ML estimates for real and hypothetical materials (not simulated directly).

amorphous GaGeSeS (atomic ratio Ga:Ge:Se:S = 37:19:5:39) / ML-r2SCAN+D3 (remark: a learned potential made the glass) / E_form: -0.44 eV per atom
amorphous SiTeSe (atomic ratio Si:Te:Se = 25:27:48) / ML-r2SCAN+D3 (remark: a learned potential made the glass) / E_form: -0.21 eV per atom
amorphous GeSiSbTeSe (atomic ratio Ge:Si:Sb:Te:Se = 43:14:9:10:24) / ML-r2SCAN+D3 (remark: a learned potential made the glass) / E_form: -0.02 eV per atom
amorphous AsS4 / ML-r2SCAN+D3 (remark: a learned potential made the glass) / E_form: 0.02 eV per atom
amorphous GeSiSbSeS (atomic ratio Ge:Si:Sb:Se:S = 11:12:9:15:53) / ML-r2SCAN+D3 (remark: a learned potential made the glass) / E_form: -0.35 eV per atom
amorphous GaGeAsSeS (atomic ratio Ga:Ge:As:Se:S = 13:21:11:29:26) / ML-r2SCAN+D3 (remark: a learned potential made the glass) / E_form: -0.30 eV per atom
amorphous GaGeAsTeSe (atomic ratio Ga:Ge:As:Te:Se = 22:8:10:27:33) / ML-r2SCAN+D3 (remark: a learned potential made the glass) / E_form: -0.24 eV per atom
amorphous Al18.6Mg17.3Si6.3O57.8 / ML-r2SCAN (remark: a learned potential made the glass) / E_form: -3.00 eV per atom
amorphous Si18.1Ta8.6Sc6.3O67.1 / ML-r2SCAN (remark: a learned potential made the glass) / E_form: -3.05 eV per atom
amorphous Ge–Sc–O–N (29.7 at.% Ge, 6.5 at.% Sc, 52.9 at.% O and 10.8 at.% N) / ML-r2SCAN (remark: a learned potential made the glass) / E_form: -2.03 eV per atom
amorphous Si47La46Ti7 oxynitride with 40% N / ML-r2SCAN (remark: a learned potential made the glass) / E_form: -2.54 eV per atom
amorphous La68Sb28Y4 oxide / ML-r2SCAN (remark: a learned potential made the glass) / E_form: -3.04 eV per atom